## amorphous As13Si28Ge8Te51
ML-r2SCAN+rVV10 results
remark: a learned potential made the glass
gravimetric density: 4.55 g/cc

## Nb41Co36B23 metallic glass
ML-r2SCAN results
remark: a learned potential made the glass
gravimetric density: 8.18 g/cc

## a-MgO-TeO2 (molar ratio 94:6)
ML-r2SCAN+rVV10 results
remark: a learned potential made the glass
gravimetric density: 3.30 g/cc

## a-Nb2O5-B2O3 (molar ratio 86:14)
ML-r2SCAN+rVV10 results
remark: a learned potential made the glass
gravimetric density: 3.92 g/cc

## amorphous Sn44Sb35P21 oxide
ML-r2SCAN+rVV10 results
remark: a learned potential made the glass
gravimetric density: 5.30 g/cc

## a-Al2O3–Lu2O3–SiO2 (53.2 mol% Al2O3, 30.3 mol% Lu2O3, 16.5 mol% SiO2)
ML-r2SCAN+rVV10 results
remark: a learned potential made the glass
gravimetric density: 5.35 g/cc

## Zr44P22Sr22B12 metallic glass
ML-r2SCAN results
remark: a learned potential made the glass
gravimetric density: 4.58 g/cc

## a-Ta2O5–GeO2 (37 mol% Ta2O5, 63 mol% GeO2)
ML-r2SCAN+rVV10 results
remark: a learned potential made the glass
gravimetric density: 5.90 g/cc

## a-Co49Fe33N14As4
ML-r2SCAN results
remark: a learned potential made the glass
gravimetric density: 7.92 g/cc

## a-Ta2O5-GeO2 (molar ratio 61.3:38.7)
ML-r2SCAN+rVV10 results
remark: a learned potential made the glass
gravimetric density: 6.69 g/cc

## a-Y0.43Si0.41Al0.16O1.28N0.28
ML-r2SCAN+rVV10 results
remark: a learned potential made the glass
gravimetric density: 3.93 g/cc

## a-Ta2O5–TeO2 (48.1 mol% Ta2O5, 51.9 mol% TeO2)
ML-r2SCAN+rVV10 results
remark: a learned potential made the glass
gravimetric density: 6.78 g/cc

## a-Se60As25Si15
ML-r2SCAN+rVV10 results
remark: a learned potential made the glass
gravimetric density: 3.85 g/cc

## amorphous Hf69Fe31 oxide
ML-r2SCAN+rVV10 results
remark: a learned potential made the glass
gravimetric density: 8.48 g/cc

## a-In2O3–Nb2O5–SnO2 (51.3 mol% In2O3, 22.6 mol% Nb2O5, 26.1 mol% SnO2)
ML-r2SCAN+rVV10 results
remark: a learned potential made the glass
gravimetric density: 6.26 g/cc

## amorphous Zn49In30Sn21 oxide
ML-r2SCAN+rVV10 results
remark: a learned potential made the glass
gravimetric density: 6.33 g/cc

## amorphous Hf53Sc18Zr15Fe14 oxide
ML-r2SCAN+rVV10 results
remark: a learned potential made the glass
gravimetric density: 7.50 g/cc

## a-Te41In30Se24Sn5
ML-r2SCAN+rVV10 results
remark: a learned potential made the glass
gravimetric density: 5.66 g/cc

## a-B81N15P4
ML-r2SCAN results
remark: a learned potential made the glass
gravimetric density: 4.25 g/cc

## Sn72Sb28 metallic glass
ML-r2SCAN+rVV10 results
remark: a learned potential made the glass
gravimetric density: 6.13 g/cc

## a-HfO2-ZrO2-SiO2 (molar ratio 52:30:18)
ML-r2SCAN+rVV10 results
remark: a learned potential made the glass
gravimetric density: 6.99 g/cc

## amorphous In48Fe47Al5 oxide
ML-r2SCAN+rVV10 results
remark: a learned potential made the glass
gravimetric density: 6.06 g/cc

## a-SiO2–B2O3–ZrO2 (73.5 mol% SiO2, 20.5 mol% B2O3, 6 mol% ZrO2)
ML-r2SCAN+rVV10 results
remark: a learned potential made the glass
gravimetric density: 2.22 g/cc

## a-Si0.69Hf0.31O1.61N0.26
ML-r2SCAN+rVV10 results
remark: a learned potential made the glass
gravimetric density: 4.46 g/cc

## a-HfO2–Al2O3–ZrO2–TiO2 (73.5 mol% HfO2, 8.1 mol% Al2O3, 13 mol% ZrO2, 5.4 mol% TiO2)
ML-r2SCAN+rVV10 results
remark: a learned potential made the glass
gravimetric density: 8.03 g/cc

## a-ZrO2–Bi2O3–TiO2 (71.2 mol% ZrO2, 13 mol% Bi2O3, 15.8 mol% TiO2)
ML-r2SCAN+rVV10 results
remark: a learned potential made the glass
gravimetric density: 6.13 g/cc

## amorphous In75Ge19Sn6 oxide
ML-r2SCAN+rVV10 results
remark: a learned potential made the glass
gravimetric density: 6.44 g/cc

## a-SiO2–Nb2O5–TiO2 (44 mol% SiO2, 19 mol% Nb2O5, 36.9 mol% TiO2)
ML-r2SCAN+rVV10 results
remark: a learned potential made the glass
gravimetric density: 3.35 g/cc

## a-CaO–SiO2–Ta2O5 (49.4 mol% CaO, 38.2 mol% SiO2, 12.4 mol% Ta2O5)
ML-r2SCAN+rVV10 results
remark: a learned potential made the glass
gravimetric density: 4.21 g/cc

## amorphous In64B31W5 oxide
ML-r2SCAN+rVV10 results
remark: a learned potential made the glass
gravimetric density: 5.85 g/cc

## a-Fe46B43Al11
ML-r2SCAN results
remark: a learned potential made the glass
gravimetric density: 6.05 g/cc

## a-SiO2–ZrO2–Ta2O5–Nb2O5 (55.8 mol% SiO2, 27.9 mol% ZrO2, 9.9 mol% Ta2O5, 6.4 mol% Nb2O5)
ML-r2SCAN+rVV10 results
remark: a learned potential made the glass
gravimetric density: 4.09 g/cc